Estimates for ideal, clean interfaces

- W(110) on Ti-ended CaTiO3(010) (orthorhombic perovskite structure): ML-estimated r2SCAN+rVV10 (remark: this method failed a lab check: a work of adhesion's change between two substrates) work of separation 2.67 J/m²
- hexagonal WC(10-10)/α-W(110) interface: ML-estimated r2SCAN+rVV10 work of separation 6.01 J/m²
- tetragonal Co2B(110)/hcp Lu(10-11) interface: ML-estimated r2SCAN+rVV10 work of separation 4.68 J/m²
- Hf(0001) coating on YB-terminated aluminium diboride-type YB2(11−21): ML-estimated r2SCAN+rVV10 (remark: this method has passed no lab check, and failed one on pairs that react) work of separation 3.67 J/m²
- Fd-3m C(110) on Pa-3 ZnSe2(110): ML-estimated r2SCAN+rVV10 work of separation 1.54 J/m²
- hexagonal Be(0001)/cubic AlSb(100) interface: ML-estimated r2SCAN+rVV10 (remark: this method failed a lab check: work of separation) work of separation 1.2 J/m²
- Pm-3m TiIr3(110) on Cmcm ZrSi(010): ML-estimated r2SCAN+rVV10 work of separation 4.75 J/m²
- P63/mmc AlTi4N3(0001) on R-3m B6O(10-11): ML-estimated r2SCAN+rVV10 (remark: this method failed a lab check: work of separation) work of separation 5.31 J/m²